None of the values below was calculated or measured; each is a machine-learned estimate of what the named method would yield. Some random noise has been added.

The table lists the ML-DFT-HSE06 binding energy Eb for neutral pair from neutral constituents (positive = bound) for substitutional tin paired with substitutional calcium in diamond-cubic Ge (Fd-3m) as 0.28 eV.
The table lists the ML-DFT-HSE06 binding energy (positive if they attract) (between neutral defects) for P on Ge's site next to Sn on Si's site in zinc-blende SiGe (F-43m, an ordered alloy) as about 0.46 eV.
Going by ML-DFT-HSE06, the pair binding energy (> 0 is attractive) for neutral defects for Ni on Al's site next to Se on O's site in α-Al2O3 (R-3c) should be 1.4 eV.
This section concerns Zn(0001) on β-gallia-type Ga2O3(100) with 1/2 ML of F between them (remark: not checked against measurements), whose interfacial work of separation in ML-DFT-r2SCAN is about 0.5 J m-2.
